ML estimates for real and hypothetical materials (not first-principles results).

At the ML-r2SCAN level, amorphous Fe90Si10 oxide (remark: a learned potential made the glass) shows a static dielectric constant ε0 of 13.5. According to ML-r2SCAN, amorphous Hf88La6Ti6 oxide (remark: a learned potential made the glass) has a static dielectric constant ε0 of 20.0. At the ML-r2SCAN level, non-crystalline Ca₀.₅₃Te₀.₂₉Hf₀.₁₈O₀.₆₄₅N₀.₅₅ (remark: a learned potential made the glass) shows a static dielectric constant ε0 of 17.4. At the ML-r2SCAN level, amorphous Sn55Zn37P8 oxide (remark: a learned potential made the glass) shows a static dielectric constant ε0 of 13.7. According to ML-r2SCAN, non-crystalline 23.5Na₂O-42TiO₂-34.6SiO₂ (mol%) (remark: a learned potential made the glass) has a static dielectric constant ε0 of 10.3. According to ML-r2SCAN, non-crystalline 80.2In₂O₃-14.4SiO₂-5.4ZnO (mol%) (remark: a learned potential made the glass) has a static dielectric constant ε0 of 15.2. At the ML-r2SCAN level, non-crystalline 65.3Li₂O-34.7TiO₂ (mol%) (remark: a learned potential made the glass) shows a static dielectric constant ε0 of 11.5. At the ML-r2SCAN level, amorphous Si77W15Y8 oxide (remark: a learned potential made the glass) shows a static dielectric constant ε0 of 5.25. At the ML-r2SCAN level, amorphous Hf85Zr15 oxynitride with 44% N (remark: a learned potential made the glass) shows a static dielectric constant ε0 of 25.4. At the ML-r2SCAN level, non-crystalline Te₀.₈₇Hf₀.₁₃O₁.₂₆₃N₀.₄₉₁ (remark: a learned potential made the glass) shows a static dielectric constant ε0 of 21.0. At the ML-r2SCAN level, amorphous Sb55Ge33Ga12 oxide (remark: a learned potential made the glass) shows a static dielectric constant ε0 of 11.6. At the ML-r2SCAN level, non-crystalline 60In₂O₃-22.4WO₃-17.6MgO (mol%) (remark: a learned potential made the glass) shows a static dielectric constant ε0 of 16.9. At the ML-r2SCAN level, non-crystalline Si₃₇C₄₆H₁₇ (2.502 g/cc) (remark: a learned potential made the glass) shows a static dielectric constant ε0 of 9.4. At the ML-r2SCAN level, non-crystalline Si₀.₅₈Zr₀.₃₅Nb₀.₀₇O₁.₄₀₅N₀.₄₂ (remark: a learned potential made the glass) shows a static dielectric constant ε0 of 11.2. At the ML-r2SCAN level, non-crystalline 61.4SiO₂-13.6Al₂O₃-25TiO₂ (mol%) (remark: a learned potential made the glass) shows a static dielectric constant ε0 of 6.47. According to ML-r2SCAN, non-crystalline P₃₂Ge₃₄Te₃₄ (remark: a learned potential made the glass) has a static dielectric constant ε0 of 27.3. According to ML-r2SCAN, non-crystalline 51.1WO₃-35.2ZrO₂-13.6Al₂O₃ (mol%) (remark: a learned potential made the glass) has a static dielectric constant ε0 of 11.6. At the ML-r2SCAN level, non-crystalline 61.1HfO₂-20.1Nb₂O₅-15.3Ta₂O₅-3.5Y₂O₃ (mol%) (remark: a learned potential made the glass) shows a static dielectric constant ε0 of 19.5. According to ML-r2SCAN, non-crystalline 52PbO-32SnO₂-16SiO₂ (mol%) (remark: a learned potential made the glass) has a static dielectric constant ε0 of 16.0. According to ML-r2SCAN, amorphous Ge39Te46Si15 (remark: a learned potential made the glass) has a static dielectric constant ε0 of 21.7. According to ML-r2SCAN, amorphous B66Ca29Al5 oxide (remark: a learned potential made the glass) has a static dielectric constant ε0 of 7.07. At the ML-r2SCAN level, non-crystalline 36.4B₂O₃-24.6Nb₂O₅-30.5HfO₂-8.5Y₂O₃ (mol%) (remark: a learned potential made the glass) shows a static dielectric constant ε0 of 12.5. At the ML-r2SCAN level, non-crystalline Ge₉Se₇₀As₂₁ (remark: a learned potential made the glass) shows a static dielectric constant ε0 of 9.3. According to ML-r2SCAN, non-crystalline Sb₄₅Se₄₁Lu₁₄ (remark: a learned potential made the glass) has a static dielectric constant ε0 of 29.6. According to ML-r2SCAN, amorphous Si44Y38Pd18 oxynitride with 62% N (remark: a learned potential made the glass) has a static dielectric constant ε0 of 16.1. According to ML-r2SCAN, amorphous Sn53Mg25Zn16Hf6 oxide (remark: a learned potential made the glass) has a static dielectric constant ε0 of 14.2. At the ML-r2SCAN level, non-crystalline 49.1In₂O₃-32.7Al₂O₃-18.2SnO₂ (mol%) (remark: a learned potential made the glass) shows a static dielectric constant ε0 of 13.4. At the ML-r2SCAN level, amorphous As18Nb25S57 (remark: a learned potential made the glass) shows a static dielectric constant ε0 of 14.3. According to ML-r2SCAN, non-crystalline Zr₀.₆₃Nb₀.₃₇O₂.₀₂₅N₀.₁₀₇ (remark: a learned potential made the glass) has a static dielectric constant ε0 of 24.6. According to ML-r2SCAN, amorphous Zr56Si32Hf12 oxide (remark: a learned potential made the glass) has a static dielectric constant ε0 of 14.8. According to ML-r2SCAN, non-crystalline Si₀.₈₁Y₀.₁₉O₁.₀₅₄N₀.₅₆₇ (remark: a learned potential made the glass) has a static dielectric constant ε0 of 8.2. At the ML-r2SCAN level, amorphous Ni40Zn31In29 oxide (remark: a learned potential made the glass) shows a static dielectric constant ε0 of 14.1.